| compound | space group | case | method | remark | result |
|---|---|---|---|---|---|
| InNi7S16 | C2/c | - | ML-r²SCAN | - | stiffness coefficient c12 46 GPa |
| CdFeNiRh | Cmcm | - | ML-r²SCAN | - | cohesive energy with SOC 3.97 eV/atom |
| FePtSb2Ti2 | I-42d | carbon on the antimony site (CSb), defect formation energy minimized over growth conditions | ML-r2SCAN with HSE06 band edges | further charges may be stable | defect formation energy at the valence band maximum (q = -1) 5.94 eV |
| ordered PdIn0.75Ga0.25 | C2/c | - | ML-r²SCAN | - | density of states at the Fermi level with spin-orbit coupling 0.317 per eV per atom |
| Ge14Hf2Ni2PtTi2 | Cmcm | - | ML-r²SCAN | - | average volume per atom 16.6 Å3/atom |
| CsSmTe3Zn | Cmcm | - | ML-r2SCAN + spin-orbit coupling | - | conduction band spin-splitting energy 0.0 meV |
| ordered Hf0.5Zr4.5Ni | P4/mmm | - | ML-r²SCAN | - | ρ_0λ product 15.3 ×10⁻¹⁶ Ω m² |
| Ta2Nb2HgC3 | P63/mmc | - | ML-r²SCAN | - | localised surface plasmon Q factor (−ε_1/ε_2) for 633 nm light 0.05 |